Neural-network predictions for real and hypothetical materials (not calculations):

Within ML-r²SCAN, a TaV gate on ZrO₂ (remark: a learned potential made the glass; this method failed a lab check) is found to have an effective gate work function φ_m,eff of 3.90 eV. Within ML-r²SCAN, a largely disordered WSr gate on ZrO₂ (remark: a learned potential made the glass; this method failed a lab check) is found to have an effective gate work function φ_m,eff of 3.50 eV. a crystalline RuTa gate on Al₂O₃ was studied in ML-r²SCAN (remark: a learned potential made the glass; this method failed a lab check), where its effective gate work function φ_m,eff equals 4.24 eV. AlMo on amorphous Al2O3 was studied in ML-r²SCAN (remark: a learned potential made the glass; this method failed a lab check), where its effective gate work function φ_m,eff equals 3.76 eV. Within ML-r²SCAN, HfIr on amorphous Al2O3 with 4.5 O/nm² between them (remark: a learned potential made the glass; this method failed a lab check) is found to have an effective gate work function φ_m,eff of 4.20 eV. a largely disordered Ta₃Be gate on ZrO₂ was studied in ML-r²SCAN (remark: a learned potential made the glass; this method failed a lab check), where its effective gate work function φ_m,eff equals 3.73 eV. Within ML-r²SCAN, NbTa on amorphous ZrO2 (remark: a learned potential made the glass; this method failed a lab check) is found to have an effective gate work function φ_m,eff of 3.92 eV. a crystalline Zr₃HfMo₄ gate on ZrO₂, with 4.5 O/nm² at the interface was studied in ML-r²SCAN (remark: a learned potential made the glass; this method failed a lab check), where its effective gate work function φ_m,eff equals 3.67 eV.